Machine-learning estimates, not calculations

According to estimated DFT-HSE06, niobium at the cerium position complexed with tungsten at the cerium position in fluorite CeO₂ (remark: shallow levels aren't counted) has a transition level below conduction band (+1/0) of 0.44 eV.
According to surrogate DFT-HSE06, aluminum at the indium position complexed with selenium at the oxygen position in bixbyite In₂O₃ in Ia3̄, cubic (remark: shallow levels aren't counted) has a transition level below conduction band (+2/0) of 1.08 eV.
At the surrogate DFT-HSE06 level, iron at the silicon position complexed with antisite silicon on the nitrogen sublattice in β-Si₃N₄ in P6₃/m, hexagonal (remark: shallow levels aren't counted) shows a transition level below conduction band (-2/-3) of 1.01 eV.
According to ML-DFT-HSE06, nitrogen at the oxygen position complexed with sulfur at the oxygen position in wurtzite ZnO in P6₃mc, hexagonal (remark: shallow levels aren't counted) has a transition level below conduction band (0/-1) of 0.92 eV.
According to estimated DFT-HSE06, Sc on Ca's site next to Ti on Ca's site in CaF2 in Fm-3m (remark: shallow levels aren't counted) has a transition level below conduction band (+2/+1) of 3.52 eV.
At the ML-predicted DFT-HSE06 level, beryllium at the hafnium position complexed with nitrogen at the oxygen position in ordered Hf₀.₅Zr₀.₅O₂ in Pc, monoclinic (chemically ordered alloy) (remark: shallow levels aren't counted) shows a transition level below conduction band (+2/+1) of 3.37 eV.
At the ML-predicted DFT-HSE06 level, Ca on Hf's site next to interstitial N in monoclinic HfO2 in P21/c (remark: shallow levels aren't counted) shows a transition level below conduction band (0/-1) of 3.19 eV.
At the estimated DFT-HSE06 level, arsenic at the zirconium position complexed with fluorine at the oxygen position in m-ZrO₂ (remark: shallow levels aren't counted) shows a transition level below conduction band (+2/0) of 2.27 eV.